Approximate values: calculated results with some random noise added.

The predicted complex binding energy for (Pt_Si–Na_i)^× from Pt_Si′ + Na_i^• (energy released on pairing) for a Na interstitial defect complexed with substitutional Pt (Na_i–Pt_Si) in silicon (Si), using approximate HSE06 hybrid DFT, is about 0.6 eV.
The approximate HSE06 hybrid DFT number for the complex binding energy for (V_O–V_O)^•••• from V_O^•• + V_O^•• (energy released on pairing) of an O monovacancy complexed with an O monovacancy (V_O–V_O) in rutile titanium dioxide (remark: sensitive to the host's soft mode; v_O–v_O(+4) may not be converged) is about 0.30 eV.
Density functional theory with approximate HSE06 hybrid DFT puts the complex binding energy for (C_N–Mn_Ga)^• from C_N^× + Mn_Ga^• (energy released on pairing) for a Mn dopant on a Ga site complexed with a C dopant on a N site (Mn_Ga–C_N) in gallium nitride (GaN) at 1.48 eV.
System: La on Zr's site next to N on O's site in monoclinic ZrO2 (P21/c) (remark: the host may rearrange around La_Zr–N_O(+5); La_Zr–N_O(+5) may not be converged); functional: approximate HSE06 hybrid DFT; complex binding energy for (La_Zr–N_O)^••••• from La_Zr^× + N_O^••••• (energy released on pairing): about 1.5 eV.
[approximate PBE0] The complex binding energy for (Zn_Ga–V_Ga)′′′′ from Zn_Ga′ + V_Ga′′′ (energy released on pairing) for a Ga monovacancy complexed with a Zn dopant on a Ga site (V_Ga–Zn_Ga) in beta-gallium oxide (C2/m, #12) (remark: Zn_Ga–v_Ga(-4) may not be converged; Zn_Ga–v_Ga can rearrange into a lower defect; v_Ga can rearrange into a lower defect) is -0.85 eV.
For a N dopant on an O site complexed with a Ca dopant on a La site (N_O–Ca_La) in rhombohedral perovskite lanthanum aluminate, the complex binding energy for (Ca_La–N_O)′′ from Ca_La′ + N_O′ (energy released on pairing) at the approximate HSE06 hybrid DFT level of theory is about -0.5 eV.
